Surrogate-model predictions

molybdenum(IV) sulfide in P6₃/mmc, #194, O hopping between interstitial positions, bulk 2H, neutral | ML-predicted DFT-HSE06 | migration barrier 1.65 eV
InP in F-43m, C migration by the vacancy mechanism, zinc-blende, on P's site, paired with a vacancy of P, charge 0 | ML-estimated DFT-r2SCAN | migration barrier 2.31 eV
ordered In₀.₅Ga₀.₅As in P4̄m2, #115, Re hopping between interstitial positions, ordered zinc-blende, +1 charge state | ML-DFT-HSE06 | migration barrier 1.02 eV
AlAs in F-43m, Co migration by the interstitial mechanism, zinc-blende, charge +1 | ML-estimated DFT-r2SCAN | migration barrier 0.64 eV
YF3 in Pnma, Sb migration by the interstitial mechanism, orthorhombic, charge +3 | estimated DFT-r2SCAN | migration barrier 1.75 eV
zirconium(III) nitride in Fm3̄m, #225, Re–vacancy pair moving on the N sublattice, rock-salt | ML-DFT-r2SCAN | migration barrier 3.95 eV
zirconium oxide in P2₁/c, #14, C hopping between interstitial positions, monoclinic, neutral | ML-DFT-HSE06 | migration barrier 2.18 eV
carborundum in P6₃mc, #186, Mn hopping between interstitial positions, 4H, +3 charge state | ML-estimated DFT-HSE06 | migration barrier 3.01 eV